By comparison, the ML-estimated elastic constant C44 of Nb₀.₈₄₀₇V₀.₀₄₄₃B₂ is 234 GPa.
By comparison, the ML-estimated elastic constant C44 of BaGa2Te4 is 14.2 GPa.